Crystal  Symmetry  Case  Functional  Formation energy of a close antisite pair [eV]
Y4Ga  P4/nbm  Ga_Y + Y_Ga antisite pair, charge: 0  ML-r²SCAN  2.1
ThMgN2  P4/mmm  Th_Mg + Mg_Th antisite pair, charge: 0  ML-r²SCAN  0.4